## Li3Bi3Mo5Rh3W3 [P63/mmc]
ML-r²SCAN results
intrinsic resistivity at 300 K: 74 μΩ-cm

## tetragonal Y2MgNi [P4/mmm, #123]
ML-r²SCAN results
intrinsic resistivity at 300 K: 27.6 μΩ-cm

## tetragonal MgNiGe [P4/nmm, #129]
ML-r²SCAN results
intrinsic resistivity at 300 K: 16.8 μΩ-cm

## tetragonal ScZrSe2 [P4/mmm, #123]
ML-PBEsol + spin-orbit coupling results
intrinsic resistivity at 300 K: 43.9 μΩ-cm

## monoclinic CaTiFe2Ni2Rh [C2, #5]
ML-r²SCAN results
intrinsic resistivity at 300 K: 39.4 μΩ-cm

## tetragonal Ni2ZnGa [P4/mmm, #123]
ML-r²SCAN results
intrinsic resistivity at 300 K: 8.8 μΩ-cm

## tetragonal Mg2HfIr2Cu [P4/mmm, #123]
ML-r²SCAN results
intrinsic resistivity at 300 K: 9.5 μΩ-cm

## trigonal Sr2Mg2Ni2C [P3, #143]
ML-r²SCAN results
intrinsic resistivity at 300 K: 22.3 μΩ-cm